A fitted model's guesses for possibly hypothetical materials (not first-principles results).

When TlInS₂ in #122 (at a temperature of 300 K) is calculated with ML-r²SCAN+rVV10, the isotopically pure lattice thermal conductivity is 0.57 W/m-K.

When CdW on amorphous HfO2 is calculated with ML-r2SCAN (remark: a learned potential made the glass; this method failed a lab check), the effective work function is 3.81 eV.

We ran ML-RPBE on the (101̄1) facet of InHf₃Mo₂ in #194 and found that its RPBE-calculated hydrogen adsorption energy ΔE_H* is -0.89 eV.

When AgY on amorphous ZrO2 with 7 O/nm² between them is calculated with ML-r2SCAN (remark: a learned potential made the glass), the unrelaxed work of separation is 4.17 J/m2.

When the (101̄) facet of MnN₃ in #14 is calculated with ML-r²SCAN+rVV10, the surface energy γ is 0.49 J/m2.

When the (001) facet of UPdBi₂ in #123 is calculated with ML-r2SCAN, the surface energy γ is 0.67 J/m2.

We ran ML-r²SCAN+rVV10 on CuAlO₂ (011̄2) (delafossite structure) covered by Au (001) (remark: this method failed a lab check) and found that its work of separation is 0.99 J/m2.

When the junction between AlGaSb (Al content 75%) and InAlAs (In content 50%), pseudomorphic on GaSb(110) is calculated with ML-HSE06 + SOC (remark: this method failed a lab check), the hole barrier from Al₀.₇₅Ga₀.₂₅Sb into In₀.₅Al₀.₅As is 0.47 eV.

When the H-terminated diamond (001)–WNi₄ interface is calculated with ML-r²SCAN with HSE06 band edges (remark: this method failed a lab check), the Schottky barrier Φ_n is 4.89 eV.

When the Pb (111)–α-In₂Se₃ monolayer (octahedral In down) interface is calculated with ML-r²SCAN+rVV10 with HSE06 band edges (remark: this method failed a lab check), the Schottky barrier Φ_n is -0.53 eV.

When SrCaAu2Ga2 in P-3m1 is calculated with ML-r2SCAN, the free-carrier plasma frequency is 5.12 eV.

We ran ML-r2SCAN on the (101̄1) facet of GaRhSn in #194 and found that its work function is 4.44 eV.

We ran ML-r²SCAN+rVV10 on Pt(111) on TaB(111) (CrB structure) (remark: this method failed a lab check) and found that its work of separation is 5.00 J/m2.

We ran ML-r²SCAN+rVV10 on the (011) facet of La₃SbTe₂ in #71 and found that its work function is 2.74 eV.

We ran ML-HSE06 + SOC on the junction between GaAsP (P content 81.25%) and GaAsP (P content 12.5%), pseudomorphic on GaP(110) (remark: this method failed a lab check) and found that its electron barrier from GaAs₀.₁₈₇₅P₀.₈₁₂₅ into GaAs₀.₈₇₅P₀.₁₂₅ is -0.17 eV.

We ran ML-r²SCAN+rVV10 on SiH₄ in #160 and found that its electron effective mass m* is 0.70 m_0.

When NiSe₂ in #88 is calculated with ML-r²SCAN, quasi-harmonic to first order, the α_V/3 at 300 K (r2SCAN) is 10.5 ppm/K.

When a-Ag₃₈Si₆Se₅₆ is calculated with ML-r²SCAN+rVV10 (remark: a learned potential made the glass), the mass density is 6.29 g cm⁻³.

When CsSrMgIn₂Sb₄ in #71 is calculated with ML-r²SCAN+rVV10, the free-carrier plasma frequency is 2.42 eV.

We ran an ML model of the study of a defect (r²SCAN+rVV10, against HSE06's band edges) on a H interstitial (Hᵢ) in Al₄Sb₂Te₃ in #44 (remark: further charges may be stable) and found that its defect formation energy (DFE) with E_F at the center of the band gap, under defect-favoring growth conditions is 1.22 eV.

We ran ML-r²SCAN+rVV10 with HSE06 band edges on the ZrSiTe–SnS₂ monolayer interface (remark: this method failed a lab check) and found that its Schottky barrier Φ_n is 0.30 eV.

When Ag₆TaVS₈ in #115 is calculated with ML-r²SCAN+rVV10, the shear modulus G is 9.9 GPa.

We ran ML-r2SCAN on Ba₂Ni₂Cu in #166 and found that its ΔH_f is -0.04 eV per atom.

When C at the As position (C_As) in Ba₂Sr₃As₄ in #14 is calculated with ML-r²SCAN+rVV10 with HSE06 band edges (remark: further charges may be stable), the (+/0) CTL above the VBM is 0.59 eV.

We ran ML-r²SCAN+U+rVV10 on K₃Ag₉Mo₄Cl₂₄ in #18 (at a temperature of 300 K) and found that its isotopically pure lattice thermal conductivity is 0.304 W/m-K.

When Ba₃YTa₃O₁₁(O₂) in #15 is calculated with ML-r2SCAN, the ε_∞ is 4.35.

When SiO₁.₇₁N₀.₁₉ on InGaAs₂ is calculated with ML-r²SCAN with hybrid band edges (remark: a learned potential made the glass; this method failed a lab check), the conduction band discontinuity (Si₁O₁.₇₁N₀.₁₉ relative to InGaAs₂) is 4.50 eV.

We ran ML-HSE06 on CsMo3Te3 in P63/m and found that its predicted VBM–CBM gap is 0.00 eV.

When amorphous Hf68La18B14 oxide is calculated with ML-r²SCAN+rVV10 (remark: a learned potential made the glass), the mass density is 8.06 g cm⁻³.

When amorphous SiO2/HfO2 with an oxide layer of 75% W and 25% Gd is calculated with ML-r2SCAN (remark: a learned potential made the glass; this method failed a lab check; the HfO2 is largely crystalline), the threshold voltage shift is -0.224 V.

We ran ML-r2SCAN on a neutral Te-site vacancy (V_Te) in K₃TaTe₄ in #215 (Te-rich limit) and found that its formation energy is 3.23 eV.

We ran ML-DD-RSH-CAM on an Al antisite on the Fe site (Al_Fe) in hercynite (FeAl₂O₄) (remark: further charges may be stable) and found that its (0/-) CTL above the VBM is 5.11 eV.